Machine-learned estimates follow: all values approximate what the named method would give, and none is a calculation or measurement. Some random noise has been added.

The ML-r2SCAN data give the segregation energy (best interface site versus semiconductor bulk, negative values favour pile-up) for Bi at a site normally held by Ge at the Pt3Sn (relaxed from COD 1523555)/Ge(001) interface (remark: an idealized interface) as about -1.4 eV.
For the Na_i defect and one Zr atom in an interstitial position in adjacent positions in the silicon lattice, the pair stabilization energy (energy saved by combining two neutral defects into a neutral complex) expected from ML-HSE06 is 1.1 eV.
ML-HSE06 | a single Pt interstitial as a nearest neighbour of C occupying one P site in InP (remark: all defects neutral) | defect-pair binding energy | 0.8 eV
With ML-HSE06, the neutral binding energy (referenced to the two isolated neutral defects, positive if pairing is favoured) for Bi substituting for Sr adjacent to the V_O defect in tetragonal SrTiO3 is 0.42 eV.
ML-HSE06 predicts the interstitial binding energy (relative to the existing neutral cluster and a distant neutral interstitial, positive if bound) for the dopant-decorated vacancy Ge2V in silicon after capturing interstitial Zr to be 2.84 eV.
For a system consisting of interstitial Zr at the interface of Si(001) with an overlayer of NbCo2Ga (remark: an idealized interface), the ML-r2SCAN segregation energy (best interface site versus semiconductor bulk, negative values favour pile-up) is about -4.09 eV.
The ML-r2SCAN data give the minimum segregation energy (interface minus semiconductor interior, at the most favourable site) for a substitutional Al atom at the interface that Ge(111) forms with Zr3Si2 (remark: an idealized interface) as -0.83 eV.
[ML-r2SCAN+rVV10] The relaxed work of separation (cost per unit area of detaching the film, with the impurity on the more favourable face) for the NiAl(110)/γ-LiAlO2-type LiAlO2(100) stack with 10.1 Si atoms per square nanometre between the layers (remark: this method failed a lab check: a work of adhesion's change between two substrates) is 0.75 J/m².
For the dopant-decorated vacancy MgTe2V in germanium, ML-HSE06 gives the total binding energy (neutral cluster relative to all its separate neutral parts, positive if bound) as about 6.9 eV.
The ML-HSE06 data give the interstitial trapping energy (energy before capture minus energy after, neutral charge states throughout) for the Zn interstitial added to the vacancy-dopant cluster PV in Si as 5.41 eV.
Based on ML-r2SCAN, the segregation energy (minimum dopant energy over interface sites minus its energy within the semiconductor) for an interface between HfW2 and Ge(001) containing S occupying one Ge site (remark: an idealized interface) is estimated at about -2.68 eV.
Question: For Fe at an interstitial site at the boundary between Si(111) and a film of Rh (remark: an idealized interface), what is the best-site segregation energy (interface minus semiconductor interior) in ML-r2SCAN? Answer: about -1.33 eV.
Modelling the Li interstitial at the interface that Si(111) forms with HfGe (FeB type) (remark: an idealized interface) with ML-r2SCAN, one finds that the segregation energy (dopant energy at the best interface site minus that inside the semiconductor) is -0.4 eV.
Estimated defect-pair binding energy for the nearest-neighbour pair of the F interstitial and N on the As sublattice in In0.5Ga0.5As, with In and Ga in alternate (001) planes (the real alloy is mostly random) (remark: all defects neutral) (ML-HSE06): 0.99 eV.
Question: For Ir(111) deposited over 10.4 atoms of O per square nanometre on Pt-ended PtCoO2(0001) (delafossite structure) (remark: not checked against measurements), what is the relaxed work of separation (impurity left on the energetically preferred surface) in ML-r2SCAN? Answer: about 2.5 J/m².
ML-r2SCAN+rVV10 puts the work of separation (relaxed, with the impurity staying on whichever surface gives the lower energy) for Hf-ended orthorhombic perovskite-type SrHfO3(101) covered first with a sheet density of 8.3e14 Ti atoms per cm² and then with In(101) (remark: this method failed a lab check: a work of adhesion's change between two substrates) at about 1.6 J/m².
When H at an interstitial site placed at the NbSi2-on-Ge(110) interface (remark: an idealized interface) is treated with ML-r2SCAN, the segregation energy is -1.7 eV.
Our ML-r2SCAN estimate of the dopant segregation energy (positive if the dopant prefers the semiconductor interior to every interface site) for the amorphous Ga0.7La0.3O1.5/Si(001) heterointerface hosting substitutional Bi (remark: an idealized interface; a learned potential made the glass) is -0.1 eV.
